ML-r2SCAN gives La11Ga12Cu7Sn3 in P-1, No. 2 an elastic constant (C66) of 41.0 GPa.